Learned estimates of DFT results for real and hypothetical materials

Calculations on a (001)-oriented surface of MnAu₂ (#63) with an ML model of the study of adsorption in HSE06+D4 (starting from r²SCAN's structures) yield an energy of adsorption of H₂O from the D4-corrected HSE06 hybrid functional of -0.56 eV.
With an ML model of the study of adsorption in HSE06+D4 (starting from r²SCAN's structures), we obtain for a (123)-oriented surface of Ni₆Cu₃Ga₂Ge (#71) an energy of adsorption of hydrogen from D4-corrected HSE06 of -0.87 eV.
With ML-BEEF-vdW, on RPBE's structures, we obtain for a (010)-oriented surface of Ba₂SrIr (#63) a BEEF-vdW hydrogen adsorption energy E_ads of -0.53 eV.
Calculations on a (210)-oriented surface of Y₂Rh₆BC (#225) with ML-RPBE yield a ΔE_O (RPBE) of -0.97 eV.